Ca3Fe2Si4 (C2/m) by ML-r2SCAN -> interband ε2 (1.5 eV) 16.9
Sr₂Pt₂AsP (P-6m2) by ML-r2SCAN -> interband ε2 (1.5 eV) 10.6
PdPtLi (Pm) by ML-r2SCAN -> interband ε2 (1.5 eV) 24.0
Mg3Mn8Zn (P3m1) by ML-r2SCAN -> interband ε2 (1.5 eV) 30.4
CuCr₅S₈ (F-43m) by ML-r2SCAN -> interband ε2 (1.5 eV) 4.35
Ta8Nb3Fe2W3 (P42/m) by ML-r2SCAN -> interband ε2 (1.5 eV) 32.4
CrAgPt₂ (P4/mmm) by ML-r2SCAN -> interband ε2 (1.5 eV) 30.2
Hf₁₅MgAu₂ (Cmmm) by ML-r2SCAN -> interband ε2 (1.5 eV) 30.6